Estimates from a network trained on simulations for known or invented materials (not first-principles results):

When Na vacancy migration in NaNi3O6 (sodium nickel oxide) (C2/m) (ion charge: 2, path: the easiest) is calculated with ML-HSE06 on a learned potential's paths, the barrier height for migration is 0.81 eV.

When diffusion of interstitial Mg in Mg5VN5 (magnesium vanadium nitride) (Pbcm) (ion charge: 2, path: the easiest) is calculated with ML-r2SCAN on a learned potential's paths, the barrier height for migration is 0.61 eV.

When Sr vacancy migration in Sr3Mo2O9 (strontium molybdenum oxide) (C2/c) (ion charge: 2, path: the easiest) is calculated with ML-HSE06 on a learned potential's paths, the barrier height for migration is 0.93 eV.

We ran ML-r2SCAN on a learned potential's paths on diffusion of interstitial Al in Ir3Al4C6 (iridium aluminum carbide) (R-3m) (path: the easiest) and found that its barrier height for migration is 1.11 eV.

We ran ML-r2SCAN+rVV10 on a learned potential's paths on Hg vacancy migration in Cd7Hg7B14Se19 (P-42m) (ion charge: 2, path: the easiest) and found that its barrier height for migration is 0.88 eV.

When diffusion of interstitial O in CuNi6PdO9 (copper nickel palladium oxide) (Pmmm) (path: the easiest) is calculated with ML-r2SCAN on a learned potential's paths, the barrier height for migration is 1.02 eV.

When diffusion of interstitial Ru in fcc elemental ruthenium (path: the easiest) is calculated with ML-r2SCAN on a learned potential's paths, the barrier height for migration is 0.48 eV.

When O vacancy migration in Ca2HfO4 (calcium hafnium oxide) (Pbam) (ion charge: -2, path: the easiest) is calculated with ML-r2SCAN on a learned potential's paths, the barrier height for migration is 0.86 eV.

When C vacancy migration in Zr2TaC (zirconium tantalum carbide) (R-3m) (path: the easiest) is calculated with ML-r2SCAN on a learned potential's paths, the barrier height for migration is 2.67 eV.

We ran ML-r2SCAN on a learned potential's paths on diffusion of interstitial Ir in La-Ir-Zn compound La4IrZn (F-43m) (path: the easiest) and found that its barrier height for migration is 0.80 eV.

When O vacancy migration in RaNb2O6 (radium niobium oxide) (C222_1) (ion charge: -2, path: the easiest) is calculated with ML-HSE06 on a learned potential's paths, the barrier height for migration is 0.82 eV.

We ran ML-r2SCAN on a learned potential's paths on diffusion of interstitial Hg in HgGa2Te2 (mercury gallium telluride) (P-6m2) (ion charge: 1, path: the easiest) and found that its barrier height for migration is 0.34 eV.

We ran ML-HSE06 on a learned potential's paths on Li migration by the interstitial mechanism in LiCu2AsS3 (R-3m) (charge: 1, path: the easiest) and found that its barrier height for migration is 0.23 eV.

We ran ML-r2SCAN+rVV10 on a learned potential's paths on Mg vacancy migration in Mg4Hg2Pb3Se5S4 (C2) (ion charge: 2, path: the easiest) and found that its barrier height for migration is 0.96 eV.

When diffusion of interstitial Zn in ZnGa2Se2S2 (Imma) (ion charge: 2, path: the easiest) is calculated with ML-r2SCAN on a learned potential's paths, the barrier height for migration is 0.46 eV.

We ran ML-r2SCAN on a learned potential's paths on O vacancy migration in bixbyite-type dipraseodymium trioxide (ion charge: -2, path: the easiest) and found that its barrier height for migration is 0.85 eV.

We ran ML-r2SCAN on a learned potential's paths on Al vacancy migration in Al (aluminium) (path: the easiest) and found that its barrier height for migration is 0.73 eV.

We ran ML-r2SCAN on a learned potential's paths on Ag migration by the vacancy mechanism in Ag2CdGeSe2S2 (C2) (charge: 1, path: the easiest) and found that its barrier height for migration is 0.49 eV.

We ran ML-r2SCAN on a learned potential's paths on Sr vacancy migration in Sr2Al6O11 (strontium aluminum oxide) (Pnnm) (ion charge: 2, path: the easiest) and found that its barrier height for migration is 2.09 eV.

When Cs migration by the vacancy mechanism in CsCaAs3O9 (P-6c2) (charge: 1, path: the easiest) is calculated with ML-HSE06 on a learned potential's paths, the barrier height for migration is 0.86 eV.

When diffusion of interstitial Cu in Cu2HgLuTe4 (copper mercury lutetium telluride) (I-42m) (path: the easiest) is calculated with ML-r2SCAN+rVV10 on a learned potential's paths, the barrier height for migration is 0.18 eV.

When O vacancy migration in Zn2PtO4 (zinc platinum oxide) (Imma) (ion charge: -2, path: the easiest) is calculated with ML-r2SCAN on a learned potential's paths, the barrier height for migration is 1.33 eV.

We ran ML-r2SCAN on a learned potential's paths on Te vacancy migration in Mo2Te3 (molybdenum telluride) (R-3) (path: the easiest) and found that its barrier height for migration is 1.53 eV.

We ran ML-r2SCAN+rVV10 on a learned potential's paths on diffusion of interstitial Se in MgCdSe2 (magnesium cadmium selenide) (P-4m2) (path: the easiest) and found that its barrier height for migration is 0.38 eV.

We ran ML-r2SCAN on a learned potential's paths on O migration by the vacancy mechanism in ZnMo2O4 (Ima2) (path: the easiest) and found that its barrier height for migration is 1.22 eV.

When In vacancy migration in LiZnInF6 (lithium zinc indium fluoride) (P2_1) (ion charge: 2, path: the easiest) is calculated with ML-r2SCAN+rVV10 on a learned potential's paths, the barrier height for migration is 1.67 eV.

When diffusion of interstitial Na in NaAlTe2 (sodium aluminum telluride) (P3_121) (ion charge: 2, path: the easiest) is calculated with ML-HSE06 on a learned potential's paths, the barrier height for migration is 0.14 eV.

When Zn vacancy migration in Zn8Se7S (F-43m) (ion charge: 2, path: the easiest) is calculated with ML-r2SCAN on a learned potential's paths, the barrier height for migration is 1.19 eV.

We ran ML-HSE06 on a learned potential's paths on Y vacancy migration in Y(ClO4)3 (P6_3/m) (ion charge: 2, path: the easiest) and found that its barrier height for migration is 2.44 eV.

When Y vacancy migration in In-Y compound InY (Pm-3m) (path: the easiest) is calculated with ML-r2SCAN on a learned potential's paths, the barrier height for migration is 0.94 eV.

When O vacancy migration in Ba2MnPtO6 (barium manganese platinum oxide) (Cm) (ion charge: -2, path: the easiest) is calculated with ML-r2SCAN on a learned potential's paths, the barrier height for migration is 1.11 eV.

When La migration by the vacancy mechanism in LaVO3 (Pnma) (charge: 3, path: the easiest) is calculated with ML-r2SCAN+U on a learned potential's paths, the barrier height for migration is 3.11 eV.